{"formula": "CsRb2GaBi2", "sg": "Ibam, #72", "xc": "ML-r2SCAN+rVV10", "predicted band gap [eV]": 0.41}
{"formula": "ZnGa6O10", "sg": "Cm, #8", "xc": "ML-r2SCAN meta-GGA", "remark": "without LO-TO splitting", "top optical phonon [cm-1]": 777}
{"formula": "PuCu3Fe4O12", "sg": "Im-3", "case": "neutral O vacancy, O-rich", "xc": "ML-r2SCAN meta-GGA", "defect formation energy [eV]": 2.60}
{"formula": "zirconium", "sg": "P63/mmc, #194", "case": "La in dilute solid solution", "xc": "ML-r2SCAN meta-GGA", "heat of solution from its element [eV]": 0.73}